The (121) surface of HfMg5Si2Se2O8 in Pnma (from the bulk band edges) was studied in ML-DFT (r2SCAN), where its valence band maximum below the vacuum level equals 4.00 eV.